# Learned estimates of DFT results for possibly hypothetical materials

| formula | symmetry | functional | remark | result |
|---|---|---|---|---|
| Ba2Yb2O5 | Pbam | ML-HSE | - | formation energy from the elements -3.03 eV atom⁻¹ |
| IrAsTe | P213 | ML-r²SCAN | without LO-TO splitting | ω_max(Γ) 251 cm^-1 |
| WSr on amorphous HfO2 | - | ML-r²SCAN | a learned potential made the glass; this method failed a lab check | gate electrode EWF 3.27 eV |
| LiAlS₂(110) | #33 | ML-r²SCAN | - | γ_surf 0.65 J m⁻² |